Surrogate-model predictions

compound; space group; system; theory; result
rutile GeO2; P42/mnm; Zn_Ge substitutional defect next to an extra Fe atom between lattice sites; ML-estimated HSE06; binding energy (positive if they attract) (Zn_Ge(0) + Fe_i(+2) → Zn_Ge–Fe_i(+2)) 2.34 eV
tetragonal SrTiO3; -; B on the Ti sublattice in the first coordination shell of the As_O substitutional defect; ML-predicted HSE06; binding energy (attraction positive) for As_O(+3) + B_Ti(-1) → As_O–B_Ti(+2) 2.04 eV
hexagonal La2O3; P-3m1; Sn in place of one La atom paired with an extra, interstitial Cr atom; estimated HSE06; binding energy (positive if they attract) (Sn_La(-1) + Cr_i(+1) → Sn_La–Cr_i(0)) 1 eV
monoclinic HfO2; -; first-neighbour pair formed by the V_Hf defect and the N_O substitutional defect; surrogate HSE06; association energy for N_O(-1) + v_Hf(-2) → N_O–v_Hf(-3) 1.37 eV
cubic BN; -; S on the N sublattice adjacent to one Cl atom in an interstitial position; ML-estimated HSE06; binding energy when E_F lies at mid-gap -0.78 eV
β-Si3N4; -; 1NN complex of the Be_Si substitutional defect with Ba substituting for Si; estimated HSE06; binding energy for all-neutral constituents 2.69 eV
β-Ga2O3; -; interstitial H atom immediately neighbouring the Ag-on-Ga substitution; surrogate HSE06; binding energy in the neutral charge state 3.67 eV
diamond cubic Si; Fd-3m; As occupying one Si site with an extra Fe atom between lattice sites as its nearest neighbour; ML-estimated HSE06; binding energy (positive if they attract) (As_Si(+1) + Fe_i(+1) → As_Si–Fe_i(+2)) -0.45 eV
zinc-blende GaAs; F-43m; substitutional Al on the Ga site adjacent to substitutional Al on the Ga site; ML-HSE06; binding energy (positive if they attract) (Fermi level at the valence band's top) -0.04 eV
monoclinic ZrO2; -; Ag on Zr's site next to As on O's site; ML-estimated HSE06; binding energy associated with Ag_Zr(-2) + As_O(+3) → Ag_Zr–As_O(+1) 3.87 eV
Hf0.5Zr0.5O2 in hafnia's polar orthorhombic form, with Hf and Zr in alternate (001) planes; -; Ag_Hf substitutional defect and Sc substituting for Hf side by side; ML-estimated HSE06; binding energy (positive if they attract) (Fermi level at the host's own trapped hole's level) 0.66 eV
SiGe, ordered as zinc blende (the real alloy is random); -; Li_i interstitial beside Be in place of one Ge atom; surrogate HSE06; binding energy with the Fermi level at the conduction band's bottom 0.83 eV
cubic In2O3; -; Ge in place of one In atom paired with interstitial Ni; estimated HSE06; binding energy of the +2 complex -0.15 eV
anatase TiO2; I41/amd; interstitial H next to interstitial N; estimated HSE06; charge-neutral pair binding energy 1.63 eV
rhombohedral LaAlO3; -; substitutional germanium on the lanthanum sublattice paired with a vacancy on the oxygen site; surrogate HSE06; binding energy (positive if they attract) (Ge_La(-1) + v_O(0) → Ge_La–v_O(-1)) 0.85 eV
4H-SiC; P63mc; H in place of one Si atom beside B in place of one C atom; surrogate HSE06; fixed-charge binding energy (q = -3) -0.06 eV
wurtzite AlN; P63mc; extra H atom between lattice sites as a nearest neighbour of one Be atom in an interstitial position; estimated HSE06; binding energy (positive if they attract) (Be_i(+2) + H_i(+1) → Be_i–H_i(+3)) -0.9 eV
crystalline InGaZnO4, with Ga and Zn ordered in rows; -; Al on Zn's site next to Ge on Ga's site; surrogate HSE06; neutral-state association energy -0.36 eV
zircon-type HfSiO4; -; single Hf atom replacing O with Al occupying one Si site as its nearest neighbour; surrogate HSE06; charge-neutral pair binding energy 4.27 eV
hexagonal GaN; -; extra O atom between lattice sites directly beside Cl substituting for N; surrogate HSE06; binding energy of the neutral pair 3.36 eV
C; Fd-3m; one Mg atom in place of a host C atom paired with the K interstitial at nearest-neighbour distance; ML-predicted HSE06; fixed-charge binding energy for Mg_C(-2) + K_i(+1) → Mg_C–K_i(-1) 3.24 eV
theta-Al2O3; -; complex of a bromine atom occupying an oxygen site and tungsten on the aluminum site; ML-estimated HSE06; binding energy (positive if they attract) (Br_O(+1) + W_Al(+2) → Br_O–W_Al(+3)) -0.91 eV
germanium; -; complex of Zn at a site normally held by Ge and Ta substituting for Ge at nearest-neighbour separation; estimated HSE06; energy lowering upon pairing, Ta_Ge(+1) + Zn_Ge(-2) → Ta_Ge–Zn_Ge(-1) 0.8 eV
α-SnO; P4/nmm, #129; beryllium interstitial defect paired with a vanadium interstitial defect; surrogate hybrid DFT (HSE06); association energy (> 0 is attractive) for (Be_i-vanadium_i)^{•} formed from Be_i^{••} + vanadium_i^{•} + 2 e⁻ 0.28 eV